Surrogate-model predictions

crystal, symmetry, case, theory, remark, result
tetragonal SrTiO3, -, nearest-neighbour configuration of Sc occupying one Sr site and Re at a site normally held by Sr, ML-HSE06, shallow levels aren't counted, location of ε(+1/0) above the valence band edge 3.27 eV
wurtzite AlN, P63mc, Fe interstitial and a single H interstitial side by side, surrogate HSE06, -, Fermi-level-dependent binding energy at the conduction band's bottom 0.32 eV
4H-SiC, -, substitutional chlorine on the carbon sublattice next to scandium at a silicon site, surrogate HSE06, shallow levels aren't counted, E(-1/-2) − E_VBM 3.11 eV
Si-I, -, complex of Pd at a Si site and Pt at a Si site, surrogate HSE06, shallow levels aren't counted, ε(+1/0) above the valence band maximum 0.27 eV
α-Al2O3, -, Mg_Al substitutional defect and Re substituting for Al side by side, ML-predicted HSE06, -, energy gain upon Mg_Al(-1) + Re_Al(-1) → Mg_Al–Re_Al(-2) -0.34 eV
β-Ga2O3, -, interstitial Fe next to interstitial H, surrogate HSE06, shallow levels aren't counted, "+2/+1 level, VBM-referenced 3.16 eV"
HfO2, Pca21, substitutional Mo on the Hf site as a nearest neighbour of substitutional La on the Hf site, estimated HSE06, shallow levels aren't counted, thermodynamic -3/-4 level above the valence band 5.34 eV
2H-WSe2, -, F on Se's site next to Sr on W's site, estimated HSE06, -, fixed-charge binding energy (q = -2) 2.26 eV
bulk 2H-WS2, -, "La atom at an interstitial site, q = +3", surrogate HSE06, -, energy barrier for diffusion (excluding formation) 1.45 eV
quartz-type GeO2, -, Ni_i defect immediately neighbouring the F-on-O substitution, ML-predicted HSE06, -, binding energy (positive if they attract) (F_O(-1) + Ni_i(0) → F_O–Ni_i(-1)) 0.64 eV
MgO, Fm-3m, "Nb migration by the vacancy mechanism, rock-salt, on Mg's site, paired with a vacancy of Mg, charge -2", estimated r2SCAN, -, migration barrier 2.88 eV
YF3, Pnma, "mobile interstitial Sn, q = 0, orthorhombic", ML-predicted r2SCAN, -, migration enthalpy 0.68 eV
ZnSe, F-43m, "As_Se–V_Se pair, q = +1, zinc-blende", estimated HSE06, -, migration barrier 1.69 eV
CaF2, -, "+2 state of interstitially diffusing Zr, fluorite-type", surrogate r2SCAN, -, long-range migration barrier 2.27 eV
InGaZnO4, P2/m, "complex of one Ge atom in place of a host Zn atom and a single Sc atom replacing Zn at nearest-neighbour separation, an ordered alloy", estimated HSE06, shallow levels aren't counted, ε(+3/+1) above the valence band maximum 2.98 eV
zinc-blende GaAs, F-43m, Be_Ga substitutional defect paired with the Sr_Ga substitutional defect at nearest-neighbour distance, ML-predicted HSE06, -, binding energy (positive if they attract) (Be_Ga(-1) + Sr_Ga(0) → Be_Ga–Sr_Ga(-1)) 0.37 eV